Approximate values from a learned model for materials that may not exist.

[ML-HSE06 + spin-orbit coupling] CdTe0.4375Se0.5625/MgTe, (110) orientation, at the in-plane lattice constant of CdTe (remark: this method failed a lab check): hole barrier from the first layer into the second = 0.41 eV
[ML-r²SCAN] Sn [I4_1/amd], Zr at infinite dilution: heat of solution from its element = 0.24 eV